Output of a DFT surrogate:

Calculations on HfTa2Si6 in C222 with ML-r²SCAN yield a V/N of 15 A^3/atom.